Machine-learning estimates.

According to ML-HSE, Nb5Ba3O14N (Pc) has a predicted band gap of 2.69 eV. At the ML-r²SCAN level, LiCd2 (Immm) shows a ħω_p of 7.44 eV. At the ML-r2SCAN and r2SCAN+rVV10 level, Ba2SiTe2Se2 (Fdd2) shows a total (electronic + ionic) dielectric constant of 11.2. According to ML-r²SCAN, Sc2SeS2 (Immm) has a CBM effective mass of 0.60 m_e. At the ML-r2SCAN on a learned potential's paths level, vacancy-mediated palladium self-diffusion in GaPd4La2Ge (P-3m1) (path: the easiest) shows an E_mig of 1.02 eV. According to ML-HSE06+SOC, the interface of HgZnTe (Hg content 62.5%) with CdSTe (Te content 87.5%) on CdTe(001) (remark: this method failed a lab check) has a valence band offset ΔE_v (positive if lower in CdS0.125Te0.875) of 0.39 eV. According to ML-r2SCAN+rVV10 with HSE06 band edges, the Rb2PbCl6(110) [Fm-3m]/ZnAl2O4(110) [Fd-3m] interface has a valence band offset ΔE_v (positive if lower in ZnAl2O4) of -0.65 eV. At the ML-r²SCAN level, the (311) face of SnAgLi2 (Fm-3m) shows a workfunction of 3.51 eV. According to ML-r²SCAN, the (113) face of InLa2Ge (Amm2) has an OH adsorption energy (r2SCAN) of -2.18 eV. At the ML-HSE level, Bi5O7F (C2/m) shows a high-frequency relative permittivity of 4.83. At the ML-r²SCAN level, Mg2ZnS (P63/mmc) shows a bulk modulus B_0 of 51.4 GPa. At the ML-r²SCAN level, AlSrLiS3 (Pnma) shows a CBM effective mass of 0.60 m_e. At the ML-r²SCAN level, the Rh3Ti–amorphous SiO2 interface (remark: a learned potential made the glass; this method failed a lab check) shows an EWF of 4.42 eV. At the ML model of a dielectric-dependent hybrid+SOC level, the interface of K0.5Na0.5TaO3 with LaAl0.5Sc0.5O3 on SrZr0.5Sn0.5O3(001) (remark: this method failed a lab check) shows a conduction band offset ΔE_c (positive if lower in K0.5Na0.5TaO3) of 2.41 eV. At the ML-r2SCAN+rVV10 level, the (001) surface of TiSi (Cmcm) shows a workfunction of 4.02 eV. At the ML-r2SCAN+rVV10 level, the (010) face of WHfO4 (Cmcm) shows a surface formation energy of 1.39 J/m^2. At the ML-r²SCAN level, Mg2W3O8 (P63mc) (temperature: 300) shows a κ_L (avg., isotopically pure, 300 K, r2SCAN-BTE) of 19.1 W m⁻¹ K⁻¹. According to ML-r2SCAN+U+rVV10, VNiLiBr6 (C2) has a CBM effective mass of 9.5 m_e. According to ML-r²SCAN, La and Sc on each other's sites in BaLaScZrO6 (R3) (charge: 0) has a formation energy of a pair of neighbouring anti-site defects of 2.53 eV. According to ML-r²SCAN, Sn2Pd2Mg (Pmmn) has a bulk modulus B_0 of 100 GPa. According to ML-r²SCAN, UNpBaS3 (P4/nmm) has a ħω_p of 1.92 eV. According to ML-r2SCAN+rVV10, amorphous Ni65Zr21La14 oxide (remark: a learned potential made the glass) has a formation energy per atom (E_form) of -2.50 eV atom⁻¹. According to an ML model of a learned potential, a-Ge–Se–S (22 at.% Ge, 15 at.% Se and 63 at.% S) has a volumetric mass density of 2.60 g/cm^3. According to ML-r2SCAN+rVV10, Ge16H10ClN3O2Fe (P21/m) has a predicted band gap of 0.77 eV. According to ML-r2SCAN and r2SCAN+rVV10, Ag3VSe2S2 (Cmm2) has a total (electronic + ionic) dielectric constant of 6.21. At the ML-r2SCAN+rVV10 level, a neutral antimony-site vacancy (VSb) in AlIn3Sb4 (P-43m) (at the Sb-rich extreme) shows an energy of formation of 2.98 eV. According to ML-r²SCAN, a dilute Cu solute in Zn (I41/amd) has an impurity solution energy relative to its pure element of 0.14 eV. According to ML-HSE06+SOC, GaSb/In0.5Al0.5As0.75Sb0.25 on InP(001) (remark: this method failed a lab check) has a valence band offset ΔE_v (positive if lower in In0.5Al0.5As0.75Sb0.25) of 0.78 eV. According to ML-r2SCAN+rVV10 with HSE06 band edges, the CaO2H2(0001) [P-3m1]/CsO(010) [Immm] interface has a valence band offset ΔE_v (positive if lower in CsO) of -2.97 eV. According to ML-r²SCAN, amorphous Fe70Al30 oxynitride with 28% N (remark: a learned potential made the glass) has a static dielectric constant ε_0 of 13.9. At the ML-r2SCAN with HSE06 band edges level, the Si(001)–ZrNi3 interface, with Pd segregation (remark: this method failed a lab check) shows an E_c − E_F at the interface of 0.51 eV. At the ML-r²SCAN level, ZrMg20SiTe2N12 (P63/m) shows a CBM effective mass of 0.32 m_e.